Estimates, from a fitted model

# ML-estimated volume per atom [Å³]; ML-estimated incompressibility [GPa]; ML-estimated shear modulus [GPa]; ML-estimated Debye temperature [K]; ML-estimated Young's modulus [GPa]
CoBi$_3$Pb$_2$O$_8$ 15.96 53 29 216 72
NaY$_2$MnP$_2$H$_5$O$_6$ 11.81 60 32 413 80
CaNiIn4.75Si0.25 22.1 63 30 233 78
Mn2Te2Rh7 15.55 150 59 265 158
CsDyO$_2$ 18.56 90 46 299 120
O$_7$BrNF$_4$ 14.37 12 6.3 194 16.3
Cs$_2$ZnP$_2$H$_2$O$_6$ 16.59 26 13 246 33.9
Na$_{0.4}$Cs$_{0.6}$AuS$_2$O$_8$ 15.07 23 14 231 34.5